Machine-learning estimates, not calculations

ML-predicted HSE06 gives the Fe$_\text{i}$-Ti$_\text{Y}$ associate in cubic Y$_{2}$O$_{3}$ (Ia$\bar{3}$, no. 206) a binding energy ((Ti$_\text{Y}$-Fe$_\text{i}$)$^{1+}$ from Ti$_\text{Y}^{0}$ + Fe$_\text{i}^{1+}$, > 0 is attractive) of 0.65 eV.
ML-predicted HSE06 predicts that the S$_\text{C}$-In$_\text{Si}$ associate in 4H-SiC (P6$_{3}$mc, no. 186) has a binding energy ((In$_\text{Si}$-S$_\text{C}$)$^{1+}$ from In$_\text{Si}^{1-}$ + S$_\text{C}^{2+}$, > 0 is attractive) of 1.25 eV.